Machine-learning estimates, not calculations

When the Mn_i-Sc_C complex in 4H-carborundum (space group P63mc, hexagonal) is calculated with ML-estimated HSE06, the E_bind for (Sc_C–Mn_i)^{+2} from Sc_C^{0} + Mn_i^{+2} (positive if bound) is 1.73 eV.